# Estimates from a network trained on simulations (not calculations)

Task: estimate the ML-HSE06 result for CaSc₂Te₄ [No. 10].
Answer: estimated band gap 0.86 eV

Q: What does ML-DD-r2SCANH with spin-orbit coupling give for NaCo₂PS₄ [No. 31]?
A: The estimated band gap is 2.38 eV.

Q: What does ML-HSE06 give for RbCaScI6 [P-31c]?
A: The estimated band gap is 3.58 eV.

Task: estimate the ML-HSE06 result for InZr₃N₅ [No. 63].
Answer: estimated band gap 1.23 eV